formula	theory	remark	result
a-MgSiO3/single-layer WS2 interface	ML-r²SCAN with hybrid band edges	a learned potential made the glass; this method failed a lab check	electron barrier 2.59 eV
amorphous Ge61Sb16Si4S19	ML-r²SCAN with HSE06's shift	a learned potential made the glass; this method failed a lab check	estimated Tauc gap 0.39 eV